formula	space group	system	functional	remark	result
Sc₃RhCu₃	#62	neutral V_{Cu}, Cu-rich chemical potentials	ML-r²SCAN	-	ΔE_f 0.92 eV
FrGdBeSe₃	#63	Gd_{Be}	ML-HSE	further charges may be stable	(+1/0) charge transition level above the VBM 2.55 eV